Surrogate-model predictions

{"formula": "cubic CeO2", "case": "Cl–Ni defect pair (Cl(O)–Ni(i))", "xc": "ML-estimated HSE06 hybrid DFT", "binding energy (positive if they attract) (Cl_O(+1) + Ni_i(0) → Cl_O–Ni_i(+1)) [eV]": 0.38}